Provenance: each value below was estimated by a machine-learned model emulating the named method, and none was calculated or measured. Some random noise has been added.

We consider a defect pair in ZrSiO4 (I41/amd) with a single Ta interstitial next to a vacancy on the O sublattice, for which the surrogate HSE06 pair binding strength (energy by which the neutral pair lies below its separate neutral constituents) is 3.09 eV.
Entry for an interface holding a sheet density of 1.3e15 C atoms per cm² between Ir(001) and IrO2(110) (rutile structure) (remark: not checked against measurements): surrogate r2SCAN relaxed separation work = 2.4 J/m2.
For a system consisting of a defect pair in In0.5Ga0.5As, with In and Ga in alternate (001) planes (the real alloy is mostly random) with substitutional P on the In site next to the H-on-As substitution, the surrogate HSE06 pair stabilization energy (energy saved by combining two neutral defects into a neutral complex) is 1.4 eV.
Property: interface segregation energy (lowest-energy interface site minus semiconductor bulk site); system: an extra C atom between lattice sites at the SiGe(001) face beneath a layer of amorphous La0.6Sc0.4O1.5 (remark: an idealized interface; a learned potential made the glass); surrogate r2SCAN value: -2.6 eV.
[surrogate r2SCAN+rVV10] The separation energy per unit area (after relaxation, impurity kept on the side that minimizes the energy) for Mn5Si3-type Ti5Si3(10-10) coated with Ag(111), with N at an areal density of 8.6 nm^-2 at the boundary (remark: this method has passed no lab check, and failed one on pairs that react) is 1.4 J/m².
With the surrogate HSE06 functional, the pair binding energy (energy of the isolated neutral defects minus that of the neutral pair) for Ag occupying one N site as a nearest neighbour of a vacant Si site in orthorhombic Si2N2O works out to about 7.0 eV.
Entry for Au(001) on rutile-type IrO2(101) with 5.1e14 O atoms per square centimetre between them (remark: not checked against measurements): surrogate r2SCAN relaxed film-substrate work of separation = 1.26 J/m2.
If you need the segregation energy (final minus initial energy as the dopant leaves the semiconductor interior for the best interface site) for one Cu atom in an interstitial position placed at the amorphous SrO-on-SiGe(001) interface (remark: an idealized interface; a learned potential made the glass), surrogate r2SCAN gives -0.3 eV.
The surrogate HSE06 value of the defect-pair binding energy (all species neutral, positive for attraction) for the Au interstitial paired with substitutional Al on the Si site at nearest-neighbour distance in SiGe is 0.84 eV.
The surrogate HSE06 value of the pair dissociation energy (energy needed to split the neutral pair into isolated neutral defects) for the nearest-neighbour configuration of P at a site normally held by Y and Si at a site normally held by O in Y2O3 is 5.4 eV.
Density functional theory with surrogate HSE06 puts the interstitial detachment energy (cost of moving the added interstitial far from the cluster, all species neutral) for a single W interstitial attached to the Sb2V cluster in Ge (Fd-3m) at about 2.2 eV.
Checked the surrogate r2SCAN work of separation (relaxed separated slabs minus the joined interface, per unit area, with the impurity on its preferred side) for Pt(001)/rutile-type IrO2(110) with 9.0 Si atoms per square nanometre between film and substrate (remark: not checked against measurements) and got 3.3 J/m².
Evaluating the defect binding energy (pair and separate parts all uncharged, positive means bound) for the Mn_Zr substitutional defect adjacent to the C-on-O substitution in ZrO2 (P21/c) with surrogate HSE06 gives 2.78 eV.
Note on the Cr_i defect sitting between the Ga film and the SiGe(001) surface (remark: an idealized interface): minimum segregation energy (interface minus semiconductor interior, at the most favourable site) with surrogate r2SCAN is -2.12 eV.
Within the surrogate r2SCAN+rVV10 approximation, the work of separation (relaxed separated slabs minus the joined interface, per unit area, with the impurity on its preferred side) for the Mg(0001)/rock salt-type NbC(001) junction incorporating a sheet density of 6.4e14 B atoms per cm² (remark: this method has passed no lab check, and failed one on pairs that react) takes the value 2.1 J/m2.
